These calculated values have been blurred a little, so none is exact

crystal  space group  case  theory  remark  result
wurtzite beryllium oxide  -  gold interstitial migration, singly positive  approximate r2SCAN  -  migration barrier (within the (0 0 1) plane) 1.27 eV
monoclinic zirconia  -  (Al(Zr)–Ca(Zr)) defect complex  approximate HSE06  the host may rearrange around Al_Zr–Ca_Zr(-1)  transition level below conduction band (-1/-3) 2.94 eV
4H-SiC  P63mc  Mg on Si's site next to Sc on Si's site  approximate HSE06  -  binding energy (positive if they attract) (Mg_Si(-1) + Sc_Si(-1) → Mg_Si–Sc_Si(-2)) -0.1 eV
β-gallium oxide  -  titanium interstitial migration, doubly positive  approximate r2SCAN  In r2SCAN a form with the displaced host atom further from the guest, or the host further rearranged, lies up to 0.2 eV below the lowest compact form; In r2SCAN, at the highest saddle, a mostly filled level lies 0.21 eV above the host's conduction edge, so with that method's gap the defect may not hold this charge there; The program warned of excitonic_instability at the lowest form or on the highest hop, so an electronic state may not be the lowest; At the highest saddle the closed shell isn't the lowest electronic state  migration barrier (along [0 0 1]) 1.42 eV
cubic Y2O3  Ia-3  interstitial H next to interstitial O  approximate HSE06  -  transition level above valence band (+1/-1) 1.51 eV
monoclinic HfO2  P21/c  Nb on Hf's site next to Si on Hf's site  approximate HSE06  -  binding energy (positive if they attract) (Nb_Hf(0) + Si_Hf(0) → Nb_Hf–Si_Hf(0)) 0.14 eV
zinc-blende ZnS  -  antimony interstitial migration, singly negative  approximate r2SCAN  In r2SCAN a form with the displaced host atom further from the guest, or the host further rearranged, lies up to 0.2 eV below the lowest compact form  migration barrier (in all three dimensions) 0.08 eV
zinc-blende InP  F-43m  Se on P's site next to interstitial H  approximate HSE06  -  binding energy (positive if they attract) (Se_P(+1) + H_i(-1) → Se_P–H_i(0)) 0.59 eV
rutile (titanium dioxide)  -  F(O)  approximate HSE06  sensitive to the host's soft mode  transition level above valence band (+1/0) 3.09 eV
rock-salt magnesium oxide  -  vanadium interstitial migration, doubly positive, unpaired electrons: 3  approximate HSE06  In r2SCAN a form with the displaced host atom further from the guest, or the host further rearranged, lies up to 0.2 eV below the lowest compact form  migration barrier (in all three dimensions) 1.57 eV
rutile GeO2  P42/mnm  N on O's site next to a vacancy of O  approximate HSE06  N_O–v_O(+4) may not be converged  transition level below conduction band (+4/+2) 4.09 eV
zinc-blende gallium arsenide  F4̄3m  (As(Ga)–In(Ga)) defect complex  approximate HSE06  -  binding energy (positive if they attract) (As_Ga(+1) + In_Ga(0) → As_Ga–In_Ga(+1)) 0.04 eV